{"compound": "tetragonal FrZnSbS4", "space_group": "I4/mcm, no. 140", "method": "ML-r2SCAN+rVV10", "effective mass of a hole (m*_h) [m0]": 1.85}
{"compound": "orthorhombic TiSn7O16", "space_group": "Immm, no. 71", "system": "nitrogen-on-oxygen substitution (N_O)", "method": "ML-HSE06", "remark": "further charges may be stable", "(0/1-) level relative to the valence band maximum [eV]": 2.23}
{"compound": "monoclinic K3Sr2PaSe6", "space_group": "C2/m, no. 12", "method": "ML-r2SCAN+rVV10", "predicted E_g [eV]": 2.04}
{"compound": "cubic Zn3BeTe4", "space_group": "F-43m, no. 216", "method": "ML-GW (G0W0@r2SCAN)", "predicted E_g [eV]": 3.04}
{"compound": "1L HfS2 supported on Td-WTe2", "method": "ML-r2SCAN+rVV10", "rigid work of separation [J m⁻²]": 0.25}
{"compound": "monoclinic BiMo2SbO9", "space_group": "C2/c, no. 15", "system": "nitrogen-on-antimony substitution (N_Sb)", "method": "an ML model of the study of a defect (r2SCAN, against HSE06's band edges)", "remark": "further charges may be stable", "defect formation energy at mid-gap under the most favorable growth conditions [eV]": 3.77}
{"compound": "Y5RuZn4", "space_group": "P4/mmm", "system": "(210) surface", "method": "ML-r2SCAN", "electron work function [eV]": 3.28}
{"compound": "tetragonal RbLiBeTe2", "space_group": "I-4m2, no. 119", "system": "beryllium-on-tellurium antisite defect (Be_Te), in the growth regime where the defect forms most readily", "method": "ML-r2SCAN+rVV10 with HSE06 band edges", "remark": "further charges may be stable", "ΔH_f (E_F = E_VBM + E_g/2) [eV]": 3.37}
{"compound": "orthorhombic CuSc2GaO6", "space_group": "Ibca, no. 73", "method": "ML-r2SCAN+U", "modulus of elasticity in shear [GPa]": 83}
{"compound": "tetragonal Ni3InAl2", "space_group": "P4/mmm, no. 123", "method": "ML-r2SCAN", "unscreened plasma frequency [eV]": 6.34}
{"compound": "YNbO4", "space_group": "I41/a", "system": "Mo on Nb's site", "method": "ML-HSE06", "remark": "further charges may be stable", "(1+/0) level relative to the valence band maximum [eV]": 3.54}
{"compound": "amorphous B40P35Fe25 oxide", "method": "ML-r2SCAN+rVV10", "remark": "a learned potential made the glass", "energy of formation from the elements [eV per atom]": -2.42}